ML estimates for known or invented materials (not simulated directly)

formula & functional & remark & result \\
\hline
LaAl0.25Sc0.75O3/KTaO3 on Ba0.5Sr0.5HfO3(001) & an ML model of a dielectric-dependent hybrid + spin-orbit coupling & this method failed a lab check & CBO (KTaO₃ relative to LaAl₀.₂₅Sc₀.₇₅O₃) -2.46 eV \\
β-Al0.25In0.5Ga1.25O3/β-Al0.25Ga1.75O3 on β-Al0.25Ga1.75O3(010) & an ML model of a dielectric-dependent hybrid + spin-orbit coupling & this method failed a lab check & CBO (β-Al₀.₂₅Ga₁.₇₅O₃ relative to β-Al₀.₂₅In₀.₅Ga₁.₂₅O₃) 0.59 eV \\
interface of SrZrO₃ with K₀.₅Na₀.₅SbO₃, strained to PbZr₀.₅Sn₀.₅O₃ (001) & an ML model of a dielectric-dependent hybrid + spin-orbit coupling & this method failed a lab check & CBO (K₀.₅Na₀.₅SbO₃ relative to SrZrO₃) -4.01 eV \\
interface of Sr₀.₅Ca₀.₅Zr₀.₇₅Sn₀.₂₅O₃ with NaSbO₃, strained to YAl₀.₂₅Lu₀.₇₅O₃ (001) & an ML model of a dielectric-dependent hybrid + spin-orbit coupling & this method failed a lab check & CBO (NaSbO₃ relative to Sr₀.₅Ca₀.₅Zr₀.₇₅Sn₀.₂₅O₃) -3.55 eV \\
interface of β-(Al₀.₃₇₅Ga₀.₆₂₅)₂O₃ with β-Al₀.₂₅In₀.₂₅Sc₁.₅O₃, strained to β-Al₀.₂₅Ga₁.₇₅O₃ (010) & an ML model of a dielectric-dependent hybrid + spin-orbit coupling & this method failed a lab check & CBO (β-Al₀.₂₅In₀.₂₅Sc₁.₅O₃ relative to β-Al₀.₇₅Ga₁.₂₅O₃) 0.54 eV \\
interface of KTa₀.₅Sb₀.₅O₃ with La₀.₅Bi₀.₅In₀.₅Y₀.₅O₃, strained to AgNbO₃ (001) & an ML model of a dielectric-dependent hybrid + spin-orbit coupling & this method failed a lab check & CBO (La₀.₅Bi₀.₅In₀.₅Y₀.₅O₃ relative to KTa₀.₅Sb₀.₅O₃) 0.21 eV \\
β-Lu2O3/β-Al1.25Ga0.75O3 on β-Ga2O3(010) & an ML model of a dielectric-dependent hybrid + spin-orbit coupling & this method failed a lab check & CBO (β-Al₁.₂₅Ga₀.₇₅O₃ relative to β-Lu₂O₃) -0.35 eV \\
interface of K₀.₅Ag₀.₅TaO₃ with Sr₀.₅Ca₀.₅Sn₀.₂₅Ti₀.₇₅O₃, strained to BaSnO₃ (001) & an ML model of a dielectric-dependent hybrid + spin-orbit coupling & this method failed a lab check & CBO (Sr₀.₅Ca₀.₅Sn₀.₂₅Ti₀.₇₅O₃ relative to K₀.₅Ag₀.₅TaO₃) -0.02 eV \\
Na0.5Ag0.5TaO3/CaSnO3 on SrSnO3(001) & an ML model of a dielectric-dependent hybrid + spin-orbit coupling & this method failed a lab check & CBO (CaSnO₃ relative to Na₀.₅Ag₀.₅TaO₃) 0.06 eV \\
KNbO3/AgNbO3 on SrTiO3(001) & an ML model of a dielectric-dependent hybrid + spin-orbit coupling & this method failed a lab check & CBO (AgNbO₃ relative to KNbO₃) 0.08 eV \\
interface of β-(Al₀.₂₅Ga₀.₇₅)₂O₃ with β-Al₀.₂₅In₀.₂₅Ga₁.₅O₃, strained to β-AlGaO₃ (2̄01) & an ML model of a dielectric-dependent hybrid + spin-orbit coupling & this method failed a lab check & CBO (β-Al₀.₂₅In₀.₂₅Ga₁.₅O₃ relative to β-Al₀.₅Ga₁.₅O₃) -0.31 eV \\
KNbO3/PbSnO3 on PrScO3(001) & an ML model of a dielectric-dependent hybrid + spin-orbit coupling & this method failed a lab check & CBO (PbSnO₃ relative to KNbO₃) 0.61 eV \\